These calculated values have been blurred a little, so none is exact

A complex of C substituting for B and the H interstitial at nearest-neighbour separation in cubic BN was studied in approximate HSE06, where its binding energy evaluated at mid-gap equals 0.9 eV.